formula; space group; functional; result
Sc2Sr6O9; I4/m; an ML model of an optimally tuned hybrid with spin-orbit coupling; predicted VBM–CBM gap 5.55 eV
cubic K2Pt(111)/rhombohedral cadmium cyanamide (01-12) junction; -; ML-r2SCAN+rVV10 with HSE06 band edges; valence-band offset (K2Pt minus CdCN2) 1.03 eV